Surrogate-model predictions

We ran ML-predicted r2SCAN+rVV10 on the Ru7B3(10-10)/PtIn2(111) interface and found that its work of separation is 3.02 J/m². When P63/mmc NiSb(10-11) on Fm-3m Cu(100) is calculated with ML-predicted r2SCAN+rVV10, the work of separation is 2.53 J/m². When the Rh(110)/Si(111) interface is calculated with ML-predicted r2SCAN+rVV10 (remark: this method failed a lab check: work of separation), the work of separation is 5.09 J/m². We ran ML-predicted r2SCAN+rVV10 on the Pt2Si3(0001)/MgSe(100) interface (remark: this method failed a lab check: work of separation) and found that its work of separation is 0.85 J/m².